Surrogate-model predictions for real and hypothetical materials (not simulated directly).

ML-r2SCAN predicts that a neutral O vacancy in Nd2NiGeO6 (space group P21/c) (O-rich) has a formation enthalpy of 5.29 eV.